ML-DFT-HSE06 gives a vacant Rb site in Br6 K2 Na3 Rb1 (C2/m) (remark: further charges may be stable) a transition level above valence band (+1/0) of 0.5 eV.
ML-DD-RSH-CAM gives Mg on In's site in Ba2Sr3In5F25 (C2/c) (remark: further charges may be stable) a transition level above valence band (+1/0) of 2.6 eV.